compound	symmetry	system	functional	result
Cu1 Pr1 Se2	P2_1/c	at 300 K	ML-r2SCAN meta-GGA	percentage of the inverse lifetime of heat-carrying phonons due to four-phonon collisions 15.4
Ge1 Po1 Se1	P2_1/c	-	ML-HSE06 hybrid DFT	estimated min. direct gap (incl. SOC) 0.72 eV
Br12 Mn1 Y7	R-3	-	ML-r2SCAN+rVV10	magnon bandwidth 45 meV
Al8 Rh2 Sb1	Cm	-	ML-r2SCAN meta-GGA	λ × ρ_0 21.6 ×10⁻¹⁶ Ω m²